Q: What does ML-r²SCAN+rVV10 give for potassium magnesium bromide (K4MgBr6) in No. 167?
A: The electron effective mass m* is 0.37 m_0.

Q: What does ML-DFT (r2SCAN) give for intermetallic Np2Rh(101) surface in No. 140?
A: The specific surface energy is 1.29 J/m².